ML-r2SCAN meta-GGA gives In42W23Te35 glass (at.%) (remark: a learned potential made the glass) a total dielectric constant (electronic + ionic) of 25.2.
ML-r2SCAN+rVV10 with HSE06 band edges gives the C(110) [Fd-3m]/CaPtO3(110) [Cmcm] interface a valence band offset (C relative to CaPtO3) of -0.33 eV.
ML-r2SCAN meta-GGA gives the AlTiZr6Hf8 (20-21) surface (space group No. 164) a specific surface energy of 1.89 J/m².
ML-HSE06 hybrid DFT predicts that the point defect Cr_Sc in GaScMnYO6 (space group No. 157) (remark: further charges may be stable) has a (0/−) acceptor level above the valence band of 2.42 eV.
ML-r2SCAN meta-GGA predicts that Al4Ta2Sc (space group No. 139) has an estimated electronic band gap of 0.00 eV.
ML-r2SCAN meta-GGA predicts that La10S4O11 (space group No. 219) has a r2SCAN-calculated ε_inf of 4.82.
ML-r2SCAN+rVV10 with HSE06 band edges predicts that single-layer Bi2Te3 contacted by Cr(110) (remark: this method failed a lab check) has an E_c − E_F at the interface of -0.68 eV.
ML-HSE06+SOC gives the interface of In0.5625Al0.25Ga0.1875As with MgS0.1875Se0.8125 (substrate: InP(110)) (remark: this method failed a lab check) a conduction band offset (MgS0.1875Se0.8125 relative to In0.5625Al0.25Ga0.1875As) of 0.71 eV.